Estimates for ideal, clean interfaces

When Y4C5(100) [Pbam] on top of CuTe(001) [Pmmn] is calculated with ML-r2SCAN+rVV10, the interface separation energy is 1.18 J/m².